Machine-learning estimates, not calculations

Formula  Space group  Case  Theory  Result
SiC  F-43m  +1 state of C-site I with an adjacent C vacancy, 3C  ML-predicted r2SCAN  long-range migration barrier 5.73 eV
HfO2  -  In atom at an interstitial site in charge state +1, monoclinic  surrogate HSE06  hopping barrier for long-range diffusion 2.19 eV
BeO  -  Re atom at an interstitial site in the +1 charge state, wurtzite  ML-estimated r2SCAN  hopping barrier for long-range diffusion 1.75 eV
InP  -  diffusing Mo interstitials carrying total charge +1, zinc-blende  ML-r2SCAN  hopping barrier for long-range diffusion 1.08 eV
Al2O3  -  C(Al) diffusing via V(Al) with charge -2, corundum  estimated HSE06  migration barrier 2.54 eV
ZrO2  -  Be_Zr-V_Zr pair in charge state -6, monoclinic  ML-estimated r2SCAN  kinetic barrier to long-range diffusion 1.83 eV
zircon-type ZrSiO₄  I4₁/amd  diffusion of interstitial vanadium, +2 charge state  estimated HSE06  migration barrier 0.95 eV
bixbyite In2O3  -  +3 state of the Ti interstitial  ML-estimated r2SCAN  hopping barrier for long-range diffusion 1.53 eV
La2O3  P-3m1  Se on O moving with a neighbouring V_O in the 0 charge state, hexagonal  ML-predicted HSE06  migration barrier 2.02 eV
wurtzite GaN  -  Zr_i in the +4 charge state  surrogate r2SCAN  diffusion barrier 1.76 eV
Sc2O3  Ia-3  F_O–V_O pair [+3], bixbyite  ML-predicted r2SCAN  migration barrier 1.07 eV
SiO2  P3221  Zn(i) in the +1 charge state, α-quartz  ML-estimated r2SCAN  migration barrier 0.11 eV
CdTe  F-43m  Pt interstitial [0], zinc-blende  estimated r2SCAN  migration enthalpy 0.67 eV
YF3  Pnma  As_i in the +5 charge state, orthorhombic  surrogate r2SCAN  diffusion barrier 2.33 eV
BAs  F-43m  interstitial Mn atoms carrying total charge +2, zinc-blende  ML-r2SCAN  rate-limiting migration barrier 1.77 eV
ZnSe  -  Zr_Zn–V_Zn complex [-2], zinc-blende  ML-estimated r2SCAN  migration enthalpy 1.66 eV